Note: every value here is a machine-learned estimate of the named method's result; none was calculated or measured. Some random noise has been added.

Surrogate HSE06 hybrid DFT puts the binding energy (positive if they attract) (between neutral defects) for Bi on the Ge site complexed with a Ti interstitial defect (Bi_Ge–Ti_i) in α-quartz germanium oxide (P3121) at 3.19 eV.
For the binding energy (positive if they attract) (between neutral defects) of a pair made of Hf replacing Si and Fe at an interstitial site in beta-Si₃N₄, surrogate HSE06 hybrid DFT yields 0.6 eV.
Density functional theory with surrogate HSE06 hybrid DFT puts the neutral-pair binding energy (positive when the pair is more stable than its separate neutral parts) for one vanadium atom in place of a host Mo atom and hafnium at a site normally held by Mo side by side in 1L-MoSe2 at 0.8 eV.
Surrogate HSE06 hybrid DFT association energy (energy released on pairing, with all species neutral) for 1L-MoSe2 containing a single nickel adatom and an adsorbed oxygen atom as nearest neighbours: 1.8 eV.
For reference, the surrogate HSE06 hybrid DFT complex binding energy for neutral defects (isolated defects minus complex) for the complex formed by a substitutional Ni impurity at the B site and Mo in an interstitial position in cubic boron monoarsenide is 2.1 eV.
For a system consisting of Li on B's site next to interstitial Ru in BN (F-43m), the surrogate HSE06 hybrid DFT binding energy E_b for neutral pair from neutral constituents (positive if bound) is 7.1 eV.
The surrogate HSE06 hybrid DFT value of the complex binding energy (sum of the two neutral formation energies minus that of the neutral pair) for an extra tungsten atom on the monolayer paired with the fluorine-on-S substitution at nearest-neighbour distance in 1L-WS2 is 2.0 eV.
Next is cobalt at an interstitial site complexed with arsenic incorporated on the gallium sublattice in GaSb, where surrogate HSE06 hybrid DFT puts the pair binding energy (neutral pair from neutral constituents, energy released on pairing) at 0.8 eV.
Within surrogate HSE06 hybrid DFT, the pair binding energy for neutral defects (energy cost of separating the pair) for a vacancy of O next to W on La's site in rhombohedral LaAlO3 (R-3c) comes to 1.2 eV.
